Estimates from a network trained on simulations for known or invented materials.

- largely disordered BaTa/a-HfSiO4 interface: ML-DFT-r2SCAN (remark: a learned potential made the glass; this method failed a lab check) effective work function 3.50 eV
- amorphous Pb49In29Zn22 oxide: ML-DFT-r2SCAN (remark: a learned potential made the glass) static dielectric constant 17.9
- Al0.1875Ga0.8125Sb/Al0.0625Ga0.9375Sb on AlSb(001): ML-HSE06 with spin–orbit coupling (remark: this method failed a lab check) electron barrier from the first layer into the second -0.11 eV
- sodium iodate in R3c, no. 161: ML-DFT-HSE06 estimated band gap 4.43 eV
- silver tetrabromoaluminate(111) in I4_1/amd, no. 141: ML-DFT-r2SCAN surface energy 0.08 J/m²
- Ga2AsSb(001) with a Rh2P overlayer: ML-DFT-r2SCAN interface energy 0.80 J/m²
- SrIn2Se4 in Pnma, no. 62, indium interstitial: ML-r²SCAN+rVV10 with HSE06 band edges (remark: further charges may be stable) transition level above valence band (+1/0) 1.65 eV
- TiCo4Ge6 in P6_3mc, no. 186, Ge and Ti on each other's sites, charge: 0: ML-DFT-r2SCAN energy to exchange two nearby atoms 1.59 eV
- Zr6CoAu2 in P-62m, no. 189: ML-DFT-r2SCAN estimated band gap 0.00 eV
- KNaPbF6 in P-31c, no. 163: ML-DFT-r2SCAN mean electron effective mass 1.24 electron masses
- MgCuP(101) in P4/nmm, no. 129: ML-DFT-r2SCAN work function 2.73 eV
- BaNiO2(131) in C2/m, no. 12: ML-r²SCAN+U surface energy 0.63 J/m²